Surrogate-model predictions

We ran estimated r²SCAN+rVV10 on TaP(101) (I41md)/YbHg(110) (Pm-3m) and found that its work of separation is 2.39 J/m². We ran estimated r²SCAN+rVV10 on Mo(100) (Im-3m)/Ni2Ge(001) (Pnma) and found that its work of separation is 4.7 J/m². When V3Sn(100) (Pm-3n)/ThNi2(0001) (P6/mmm) is calculated with estimated r²SCAN+rVV10, the work of separation is 4.43 J/m². We ran estimated r²SCAN+rVV10 on Cu(001) on Al2SiO5(001) (andalusite structure) (remark: this method failed a lab check: a work of adhesion's change between two substrates) and found that its work of separation is 0.83 J/m². When HfTe3(001) (P21/m)/ThIr5(11-21) (P6/mmm) is calculated with estimated r²SCAN+rVV10, the work of separation is 1.84 J/m². We ran estimated r²SCAN+rVV10 on Ag(111) (Fm-3m)/Li(111) (Im-3m) and found that its work of separation is 1.64 J/m². We ran estimated r²SCAN+rVV10 on ScGe(001) (Cmcm)/Y2Si2O7(110) (C2/m) (remark: this method failed a lab check: work of separation) and found that its work of separation is 1.2 J/m². We ran estimated r²SCAN+rVV10 on ZrGe(001) (Pnma)/PtTe2(0001) (P-3m1) and found that its work of separation is 1.29 J/m². We ran estimated r²SCAN+rVV10 on Cu(110) (Fm-3m)/HoNiSb(110) (F-43m) (remark: this method failed a lab check: work of separation) and found that its work of separation is 2.59 J/m². When Fm-3m ScSb(100) on Pmmn Cu3Al(021) is calculated with estimated r²SCAN+rVV10, the work of separation is 1.76 J/m². When NiSb(10-10) (P63/mmc)/RbBr(100) (Fm-3m) is calculated with estimated r²SCAN+rVV10 (remark: this method failed a lab check: work of separation), the work of separation is 0.22 J/m². We ran estimated r²SCAN+rVV10 on CsAu(110) (Pm-3m)/ZrO2(110) (Fm-3m) and found that its work of separation is 0.59 J/m². When Ag2BaSnSe4(001) (I222)/Ba2OTe(001) (P4/nmm) is calculated with estimated r²SCAN+rVV10, the work of separation is 0.4 J/m². We ran estimated r²SCAN+rVV10 on Mo2B(001) (I4/mcm)/Pt(100) (Fm-3m) and found that its work of separation is 6.33 J/m². When Fm-3m Co2MnSn(111) on F-43m SiC(110) is calculated with estimated r²SCAN+rVV10 (remark: this method failed a lab check: work of separation), the work of separation is 3.79 J/m². We ran estimated r²SCAN+rVV10 on TiW(110) (Fd-3m) [bcc (110)]/Pd16S7(110) (I-43m) and found that its work of separation is 4.38 J/m². When VNi3(112) (I4/mmm)/YSi2(103) (I41/amd) is calculated with estimated r²SCAN+rVV10, the work of separation is 3.38 J/m². We ran estimated r²SCAN+rVV10 on Pm-3m ZrRu(100) on Fm-3m ThGe(100) and found that its work of separation is 3.77 J/m². When CdGeAs2(110) (I-42d)/ThCl4(101) (I41/amd) is calculated with estimated r²SCAN+rVV10, the work of separation is 0.34 J/m². When CdS(11-20) (P63mc)/InP(110) (F-43m) is calculated with estimated r²SCAN+rVV10, the work of separation is 0.61 J/m². When P42/mnm MoO2(100) on I41/amd Zr9S2(101) is calculated with estimated r²SCAN+rVV10, the work of separation is 3.37 J/m². When Fd-3m Bi2Ir2O7(111) on R-3m KLaO2(0001) is calculated with estimated r²SCAN+rVV10 (remark: this method failed a lab check: work of separation), the work of separation is 0.83 J/m². When CuAu(101) (P4/mmm)/HoHg(100) (Pm-3m) is calculated with estimated r²SCAN+rVV10, the work of separation is 3.01 J/m². When AgGaS2(101) (I-42d)/PbBrF(001) (P4/nmm) is calculated with estimated r²SCAN+rVV10, the work of separation is 0.25 J/m².